# Learned estimates of DFT results for materials that may not exist

Q: What does ML-r²SCAN give for cubic AlPtNiHf (F4̄3m)?
A: The phonon-limited resistivity at 300 K is 64 μΩ cm.

Task: estimate the ML-GGA-PBEsol result for Y2Ti6Si3O5 (Pc).
Answer: phonon-limited resistivity at 300 K 68 μΩ cm

Task: estimate the ML-r²SCAN result for Ni2B3Pd (R3).
Answer: phonon-limited resistivity at 300 K 31.7 μΩ cm

Task: estimate the ML-r²SCAN result for Ti2NiPd9 (P4/mmm).
Answer: phonon-limited resistivity at 300 K 25.9 μΩ cm

Q: What does ML-r²SCAN give for tetragonal Pt₃Ba₃Li₃Cs (P4/nmm)?
A: The phonon-limited resistivity at 300 K is 44.9 μΩ cm.

Q: What does ML-r²SCAN give for Ca2Si3S (P-3m1)?
A: The phonon-limited resistivity at 300 K is 49 μΩ cm.

Task: estimate the ML-r²SCAN result for La10Ti3BiAs2S8 (Immm).
Answer: phonon-limited resistivity at 300 K 88 μΩ cm

Task: estimate the ML-r²SCAN result for orthorhombic AlZr₃Hf₆Si₄ (Amm2).
Answer: phonon-limited resistivity at 300 K 48 μΩ cm